Learned estimates of DFT results for possibly hypothetical materials (not calculations).

We ran ML-r²SCAN+rVV10 on MgMnSnSiAs4 [I-4] and found that its cohesive energy is 3.57 eV/atom.

When Li6Br3Cl3F4 [P1, no. 1] is calculated with ML-r²SCAN, the cohesive energy is 3.29 eV/atom.

We ran ML-r²SCAN on La5Sr3Ni2 [Ibam, no. 72] and found that its cohesive energy is 3.40 eV/atom.

When Ti21Sr6C6N22 [R-3m, no. 166] is calculated with ML-r²SCAN, the cohesive energy is 6.24 eV/atom.

When InCrTe4 [C2/m, no. 12] is calculated with ML-r²SCAN+rVV10, the cohesive energy is 3.03 eV/atom.

We ran ML-r²SCAN on CLuO2 [P2_1, no. 4] and found that its cohesive energy is 6.90 eV/atom.

When Cs5HfScTe2Se4 [P1, no. 1] is calculated with ML-r²SCAN+rVV10, the cohesive energy is 3.86 eV/atom.

We ran ML-r²SCAN on FePtGe2 [Pmc2_1, no. 26] and found that its cohesive energy is 4.69 eV/atom.

We ran ML-r²SCAN on Ba8Mn4As7P [Cmc21] and found that its cohesive energy is 3.81 eV/atom.

We ran ML-r²SCAN on HfNiPdSn [F-43m, no. 216] and found that its cohesive energy is 5.16 eV/atom.

We ran ML-r²SCAN on Hf4Fe4Re12Ir9Pt3 [Pm, no. 6] and found that its cohesive energy is 7.19 eV/atom.

When EuYMgSeS2 [Cm] is calculated with ML-r²SCAN, the cohesive energy is 4.81 eV/atom.

We ran ML-r²SCAN on Cs3Na3LaErTe6 [P3m1, no. 156] and found that its cohesive energy is 3.42 eV/atom.

We ran ML-r²SCAN on Ba6Gd2Os3O18 [C2/m, no. 12] and found that its cohesive energy is 5.85 eV/atom.

We ran ML-r²SCAN+rVV10 on Hf2Te6P6Se5 [P21/c] and found that its cohesive energy is 3.74 eV/atom.

We ran ML-r²SCAN on LiBi5S8 [C2/m, no. 12] and found that its cohesive energy is 3.14 eV/atom.

We ran ML-r²SCAN+rVV10 on Ba2Na2Li2Au2NF [C2/m, no. 12] and found that its cohesive energy is 3.33 eV/atom.

When Ti2RuO [P2_1/m, no. 11] is calculated with ML-r²SCAN, the cohesive energy is 6.28 eV/atom.

We ran ML-r²SCAN+rVV10 on C15H6NiN7S [Pmn21] and found that its cohesive energy is 5.55 eV/atom.

We ran ML-r²SCAN+rVV10 on Na4Ce3ZnO8 [R-3m, no. 166] and found that its cohesive energy is 5.30 eV/atom.

We ran ML-r²SCAN on CrOs3 [P-6m2, no. 187] and found that its cohesive energy is 6.88 eV/atom.

When Sc4TmNi5 [C2/m] is calculated with ML-r²SCAN+rVV10, the cohesive energy is 5.03 eV/atom.

We ran ML-r²SCAN on Rb3KOs2O8 [P-3m1, no. 164] and found that its cohesive energy is 4.53 eV/atom.

When Ca3Au8Bi [P3m1, no. 156] is calculated with ML-r²SCAN, the cohesive energy is 3.60 eV/atom.